A fitted model's guesses for known or invented materials (not calculations).

formula & space group & system & method & adsorption energy of H by RPBE [eV] \\
\hline
orthorhombic titanium molybdenum nitride (Ti$_{2}$MoN$_{4}$) & Pnnm, orthorhombic & (110) face & ML-RPBE & -0.7 \\